Estimates from a network trained on simulations for known or invented materials

| formula | symmetry | system | functional | solution energy relative to the elemental solute [eV] |
|---|---|---|---|---|
| Ag | - | dilute solid solution of magnesium | ML-r²SCAN | -0.55 |
| Zr | P6/mmm, #191 | dilute solid solution of cobalt | ML-r²SCAN | 0.89 |
| Hf | I4₁/amd, #141 | dilute solid solution of manganese | ML-r²SCAN | 0.42 |
| Np | Im3̄m, #229 | dilute solid solution of iron | ML-r²SCAN | 0.67 |